A fitted model's guesses for possibly hypothetical materials:

La(001)/MgF2(110) by ML-r2SCAN+rVV10 with HSE06 band edges => electron injection barrier 1.70 eV
monoclinic SrAlO(AsO4) [C2/c], Ge at the As position by ML-r2SCAN with HSE06 band edges (remark: further charges may be stable) => (0/-) charge transition level above the VBM 1.39 eV
CsGd2CuTe4 [C2/m], (001) surface by an ML model of the study of adsorption in HSE06+D4 (starting from r2SCAN+rVV10's structures) => adsorption energy ΔE_S calculated with HSE06+D4 -0.10 eV
trigonal Ba3SeS2 [P-3m1] by ML-DFT-HSE06 => estimated E_gap 2.89 eV
tantalum in palladium at 450 K by ML-DFT-r2SCAN => segregation free energy at grain boundaries (ΔF_seg) -0.07 eV
MgAu on ZnTe(110) by ML-r2SCAN with HSE06 band edges (remark: this method failed a lab check) => electron injection barrier 1.06 eV
amorphous Si55Sc26Ta19 oxynitride with 27% N by ML-DFT-r2SCAN (remark: a learned potential made the glass) => per-atom formation energy -2.54 eV/atom
Ni2Al3 [P-3m1], Al migration by the interstitial mechanism, path: the easiest by ML-r2SCAN on a learned potential's paths => activation energy for migration 0.63 eV
monoclinic Li4GaRhO6 [C2] by ML-DFT-r2SCAN => estimated E_gap 0.07 eV
tetragonal BeAl2Se4 [I-4] by ML-HSE06+D3 => estimated E_gap 3.46 eV
triclinic TaO(VO4) [P1] by ML-DFT-r2SCAN => static relative permittivity 27.4
cubic NaBC4N4 [Fd-3m] by ML-DFT-HSE06 => ε_∞ 2.08